# Machine-learning estimates for materials that may not exist (not calculations)

At the ML-r2SCAN+rVV10 with HSE06 band edges level, monolayer SnO on Hf(10-10) (remark: this method failed a lab check) shows an electron injection barrier of 1.90 eV.

According to ML-r2SCAN+rVV10 with HSE06 band edges, monolayer MoSe2 on Ir(110) (remark: this method failed a lab check) has an electron injection barrier of 0.89 eV.